formula & space group & case & functional & result \\
\hline
C2H7ClNi4O4Te & P-1 & - & ML-r2SCAN+rVV10 & CBM effective mass 14.1 m0 \\
TbAl10Fe6Ir3 & P3m1 & (0001) surface & ML-DFT (r2SCAN) & WF 3.97 eV \\
Ag3SbTe3 & R-3 & (11-23) surface & ML-DFT (r2SCAN) & surface energy γ 0.24 J/m^2 \\
Al$_2$Ge$_3$H$_{24}$C$_{30}$N$_{14}$ & R$\bar{3}$c & - & ML-r2SCAN+rVV10 & shear modulus of elasticity 7.5 GPa \\